Predictions of a model fitted to DFT for real and hypothetical materials

ML-r²SCAN gives the (001) surface plane of monoclinic H$_{2}$CN$_{2}$ (C2/m) an ionization energy of 7.18 eV.